CaCoSn (P4/nmm) by ML-r²SCAN+rVV10 -> ρ·λ 29.5 ×10⁻¹⁶ Ω m²
PtZnO3 (Pbca) by ML-r2SCAN meta-GGA -> hole Fröhlich parameter αh 1.65
Ta2GaPbS4 (Amm2) by ML-r2SCAN meta-GGA -> real dielectric function ε1(633 nm) 10.3
CdBiO2Cl (I4mm) by ML-r2SCAN meta-GGA -> vibrational Helmholtz free energy at 200 K 19.8 meV/atom
GaZr3Sr3Sb3O15 (P2_1/c) by ML-r2SCAN meta-GGA -> conduction-band density-of-states effective mass 1.27 m_0
CoLaON (P4/nmm) by ML-r2SCAN meta-GGA -> reflectance at 633 nm 29.2 %
ScTi2Al4 (I4/mmm) by ML-r2SCAN meta-GGA -> ħω_p,min 2.82 eV
Bi3Sr4Ba2As3P3 (Cmmm) by ML-r²SCAN+rVV10 -> reflectance at 450 nm 37.1 %